None of the values below was calculated or measured; each is a machine-learned estimate of what the named method would yield. Some random noise has been added.

Within estimated DFT (r2SCAN), the relaxed separation work (lower of the values for leaving the impurity on the film or on the substrate) for Ag(001)/Al-terminated Ti$_{2}$AlC(0001) with chlorine at an areal density of 10.3 nm^-2 between film and substrate (remark: not checked against measurements) comes to 0.5 J/m².
Within estimated DFT (r2SCAN), the relaxed separation energy per unit area for an interface holding phosphorus at 5.6 atoms per nm² between Cu(001) and V$_{2}$C(111) (remark: not checked against measurements) comes to about 1.7 J/m².
What does estimated DFT (r2SCAN) give for the relaxed adhesion energy (work per area to split the interface, minimized over which surface keeps the impurity) of CuAu(101) in contact with Cu$_{2}$O(111) across an interface containing 11.8 atoms/nm² of fluorine (remark: not checked against measurements)? 0.88 J/m².
For reference, the estimated DFT (r2SCAN) relaxed work of adhesion for RuAl(110)/YOF(0001) with magnesium at an areal density of 8.1 nm^-2 between film and substrate (remark: not checked against measurements) is about 0.77 J/m².
Result for In(101) deposited over chlorine at a coverage of 1.19 ML on TiN(110) (remark: not checked against measurements), estimated DFT (r2SCAN) level, interfacial work of separation (both surfaces relaxed, impurity retained by the one that binds it more strongly): 0.98 J/m².
Estimated relaxed work of separation (impurity left on the energetically preferred surface) for Nb$_{2}$O$_{5}$(111) coated with Ta(110), with sulfur at a coverage of 0.38 ML at the boundary (remark: this method failed a lab check: a work of adhesion's change between two substrates) (estimated r2SCAN+rVV10): 0.43 J/m².
The relaxed separation work (lower of the values for leaving the impurity on the film or on the substrate) for the Ag(111)/Ta$_{3}$N$_{5}$(110) junction incorporating boron impurities at 1.2e15 cm⁻² (remark: this method failed its lab check), according to estimated r2SCAN+rVV10, is about 1.7 J/m².
In the estimated r2SCAN+rVV10 description of an overlayer of Cu(111) on TiO2-terminated SrTiO$_{3}$(001) with titanium at 11.9 atoms per nm² at the buried interface (remark: this method failed a lab check: a work of adhesion's change between two substrates), the work of separation after relaxation is about 3.05 J/m².
For W(110) deposited over oxygen at a dose of 2.8e14 cm^-2 on Pd$_{2}$Si(0001) (remark: not checked against measurements), estimated DFT (r2SCAN) gives the work of separation after relaxation as 2.6 J/m².
Q: What is the estimated DFT (r2SCAN) work of separation for a layer of Rh(001) on a substrate of B-terminated NbB$_{2}$(0001) with carbon at a dose of 1.0e15 cm^-2 sandwiched between them (remark: not checked against measurements)? A: about 1.4 J/m².
For the relaxed separation energy per unit area of the interface between La(111) and TaB(111) containing an amount of chlorine equivalent to 0.86 ML (remark: not checked against measurements), estimated DFT (r2SCAN) yields 1.9 J/m².
Estimated r2SCAN+rVV10 predicts the relaxed separation work for Ru(0001) on Ta$_{2}$O$_{5}$(100) with 12.5 nitrogen atoms per square nanometre where the two meet (remark: this method failed a lab check: a work of adhesion's change between two substrates) to be 0.2 J/m².
The film-substrate work of separation (including relaxation, with the impurity remaining on the surface where it is more stable) for TaSi$_{2}$(10$\bar{1}$1) covered first with 1.2e15 atoms/cm² of carbon and then with Ce(001) (remark: this method has passed no lab check, and failed one on pairs that react), according to estimated r2SCAN+rVV10, is 2.1 J/m².
Note on an interface holding chlorine at 2.8 atoms per nm² between CuZn(110) and CoSi(110) (remark: this method has passed no lab check, and failed one on pairs that react): relaxed interfacial work of separation with estimated r2SCAN+rVV10 is 1.3 J/m².
